Properties of CdAgAsO3
ML-estimated band gap E_g: 2.67 eV